Estimates from a network trained on simulations for possibly hypothetical materials.

Compound & Symmetry & Case & Theory & Remark & Result \\
\hline
orthorhombic Pt$_3$SnBi$_2$ & Cmcm, No. 63 & neutral Bi vacancy defect, bismuth-rich environment & ML-r²SCAN+rVV10 & - & ΔE$_f$ 1.87 eV \\
Ac3Po3Se3NO19 & P21 & - & ML-r²SCAN+rVV10 & - & modulus of rigidity 29.9 GPa \\
amorphous Al–Si–O–N (22.5 at.% Al, 18.4 at.% Si, 36 at.% O and 23 at.% N) & - & - & ML-r²SCAN & a learned potential made the glass & static dielectric constant 8.1 \\
monolayer InSe on Ru(10-11) & - & - & ML-r²SCAN+rVV10 with HSE06 band edges & this method failed a lab check & Schottky barrier height for electrons 0.98 eV \\
orthorhombic C$_3$H$_7$MoNiO$_7$ & P2$_1$2$_1$2$_1$, No. 19 & - & ML-r²SCAN+U+rVV10 & - & average electron effective mass 23.0 m0 \\
amorphous SbTe (atomic ratio Sb:Te = 47:53) & - & - & ML-r²SCAN+rVV10 & a learned potential made the glass & density (d) 5.90 g/cm^3 \\
amorphous GaAsSbSe (atomic ratio Ga:As:Sb:Se = 13:16:13:58) & - & - & ML-r²SCAN+D3 & a learned potential made the glass & energy of formation (E$_{form}$) -0.26 eV/atom \\
orthorhombic Cs$_3$Na$_2$Br$_5$ & Immm, No. 71 & - & ML-DD-r²SCANH with spin-orbit coupling & - & estimated energy band gap 7.04 eV \\
tetragonal Fe$_6$RuSn & P4/mmm, No. 123 & - & ML-r²SCAN & - & modulus of rigidity 65 GPa \\
interface of GaAs$_{1-x}$Sb$_x$ (x = 0.3125) with AlAs$_{1-x}$Sb$_x$ (x = 0.0625) on a (001) GaAs$_{0.75}$Sb$_{0.25}$ substrate & - & - & ML-HSE06 + SOC & this method failed a lab check & band offset VBM(first layer) − VBM(second layer) 0.77 eV \\
monoclinic Ta$_2$CoNi$_3$Te$_4$Se$_2$ & P2$_1$/m, No. 11 & - & ML-r²SCAN & - & estimated energy band gap 0.00 eV \\
Ba0.5Sr0.5ZrO3/Ba0.5Pb0.5Zr0.75Hf0.25O3 on PbSnO3(001) & - & - & an ML model of a dielectric-dependent hybrid + SOC & this method failed a lab check & band offset CBM(second layer) − CBM(first layer) -0.48 eV \\
amorphous CoFeNbB (atomic ratio Co:Fe:Nb:B = 37:26:16:21) & - & - & ML-r²SCAN & a learned potential made the glass & density (d) 8.04 g/cm^3 \\
amorphous GaGeS (atomic ratio Ga:Ge:S = 17:16:67) & - & - & ML-r²SCAN+D3 & a learned potential made the glass & estimated band gap excluding tail states 2.11 eV \\
monoclinic GeIrSe & P2$_1$, No. 4 & N incorporated on the Se sublattice & ML-HSE06 & further charges may be stable & ε(0/-) − E$_v$ 0.35 eV \\
rhombohedral MgHgS$_2$(10$\bar{1}$1) surface & R3m, No. 160 & - & ML-RPBE & - & RPBE-calculated nitrogen adsorption energy ΔE_N* 2.14 eV \\
cubic Li$_2$MgGe & F$\bar{4}$3m, No. 216 & - & ML-r²SCAN & - & electronic dielectric constant 16.4 \\
Pt3Sn(111) on BaO(001) (rock salt structure) & - & - & ML-r²SCAN+rVV10 & this method failed a lab check & work of separation (WoS) 1.10 J/m² \\
KRa(CO3)F & P-6m2 & - & ML-r²SCAN & - & modulus of rigidity 20.3 GPa \\
tetragonal Mg$_2$HgAs$_2$ & P4$_2$mc, No. 105 & - & ML-r²SCANh & - & estimated energy band gap 1.07 eV \\
hexagonal Zr (zirconium) & P6$_3$/mmc, No. 194 & Y at infinite dilution & ML-r²SCAN & - & dissolution energy from the elemental solute 0.35 eV \\
hexagonal Fe$_3$PbSn$_2$ & P6/mmm, No. 191 & - & ML-r²SCAN, quasi-harmonic to first order & - & mean linear thermal expansion coefficient at 300 K from r2SCAN 14.0 10⁻⁶/K \\
In3GaN4 & Cm & interstitial H & ML-r²SCAN with HSE06 band edges & further charges may be stable & ε(+/0) − E$_v$ 0.96 eV \\
cubic LaMg (110)/orthorhombic LaInO$_3$ (110) interface & - & - & ML-r²SCAN+rVV10 with HSE06 band edges & this method failed a lab check & Schottky barrier height for electrons 0.70 eV \\